Estimates, from a fitted model

Columns: ML-estimated in-plane lattice constant [Angstrom]; ML-estimated ΔH_f [eV per atom]; ML-estimated bulk modulus [gigapascals]; ML-estimated melting point [K]
ZrGa<sub>2</sub>Co (I4mm), 6.4 -0.60 134 1533
DyGe2Ru3 (P6/mmm), 5.98 -0.51 179 1972
KScW<sub>3</sub>O<sub>8</sub> (P3m1), 6.21 -2.47 164 1842
Ta<sub>13</sub>O<sub>20</sub> (I23), 8.2 -2.61 184 2302
CaRu4Si11Sn (Im-3), 7.4 -0.42 157 1611
NdCu2.03Ga9.97 (I4/mmm), 6.6 -0.28 80 845
CaRhSi (P2<sub>1</sub>3), 6.20 -0.83 87 1563
BaGa<sub>11</sub> (I4<sub>1</sub>/amd), 9.1 -0.21 59 733
Gd<sub>6</sub>Ni<sub>4</sub>Sn<sub>43</sub> (P6<sub>3</sub>/mcm), 8.1 -0.33 60 855
Tm<sub>2</sub>NiN<sub>4</sub>O<sub>2</sub> (I4/mmm), 4.51 -1.44 125 1485
NaSrZn2F7 (Fd-3m), 8.2 -3.12 65 1128
half-Heusler ZnNiSb, 5.86 -0.27 108 1208
CeGaSi<sub>0.3</sub>P<sub>0.7</sub> (I4<sub>1</sub>md), 4.59 -1.02 81 1594
SrMg<sub>0.5</sub>Ga<sub>1.5</sub> (P4/nmm), 4.79 -0.42 39.6 1053
Fe<sub>4</sub>SrSi<sub>6</sub>Ge<sub>9</sub> (P4<sub>2</sub>/nmc), 7.1 -0.19 115 1078
Te<sub>0.3</sub>F<sub>0.7</sub> (P3<sub>1</sub>21), 8.1 -1.79 20.9 552